Machine-learning estimates, not calculations

With ML-r²SCAN+rVV10, we obtain for F-43m AlP(100) on R-3m Ba2NF(10-14) a work of separation (WoS) of 1.79 J m-2.

Calculations on hexagonal AlN (11-20) on top of cubic Cs$_{2}$PbCl$_{6}$ (100) with ML-r²SCAN+rVV10 yield a work of separation (WoS) of 0.38 J m-2.